Machine-learning estimates, not calculations

compound & theory & remark & work of separation [J/m²] \\
\hline
Pt$_{2}$Si (112) (I4/mmm)/Si$_{3}$Ge (112) (P-4m2) [diamond structure (110)] interface & ML-r2SCAN+rVV10 & this method failed a lab check: work of separation & 2.92 \\
P6222 TaGe2(10-11) on C2/m MgV2O6(001) & ML-r2SCAN+rVV10 & this method failed a lab check: work of separation & 1.2 \\
CoPt (001) (P4/mmm)/HfW$_{2}$ (100) (Fd-3m) interface & ML-r2SCAN+rVV10 & - & 5.56 \\
HoRh (110) (Pm-3m)/GeO$_{2}$ (10-10) (P3$_{1}$21) interface & ML-r2SCAN+rVV10 & this method failed a lab check: work of separation & 3.51 \\
MnPd (001) (P4/mmm)/TiPtGe (100) (F-43m) interface & ML-r2SCAN+rVV10 & this method failed a lab check: work of separation & 2.9 \\
Pm-3m LaPd3(100) on Fm-3m HfN(100) & ML-r2SCAN+rVV10 & - & 3 \\
Th (111) (Fm-3m)/Nb$_{3}$Ge (111) (Pm-3n) interface & ML-r2SCAN+rVV10 & - & 3.03 \\
P4/mbm Hf3Si2(100) on P63/mmc Na3As(10-10) & ML-r2SCAN+rVV10 & this method failed a lab check: work of separation & 1.57 \\
Cmcm ZrSi2(001) on P63/mmc Re(10-10) & ML-r2SCAN+rVV10 & - & 3.97 \\
Pm-3m TiRu(100) on Pm-3m SrMg(110) & ML-r2SCAN+rVV10 & - & 2.65 \\
Pm-3m Ni3Si(111) on Pm-3m LuPd(100) & ML-r2SCAN+rVV10 & - & 3.83 \\
I41/amd Sn(110) on Pnma NiSi(011) & ML-r2SCAN+rVV10 & - & 1.76 \\